Estimated by a model fitted to DFT

- P2/c YTaO4(010)/P6/mmm Li3N(10-10): surrogate r2SCAN+rVV10 work of separation 1.33 J m⁻²
- Ia-3 La2O3(110)/Fd-3m ZnAl2O4(110): surrogate r2SCAN+rVV10 work of separation 1.72 J m⁻²
- Pnma BiCuS2(001) on Pnnm RuSb2(010): surrogate r2SCAN+rVV10 work of separation 0.47 J m⁻²
- CuZn(110) on Al-ended Ti2AlC(0001) (211 MAX structure): surrogate r2SCAN+rVV10 (remark: this method has passed no lab check, and failed one on pairs that react) work of separation 2.7 J m⁻²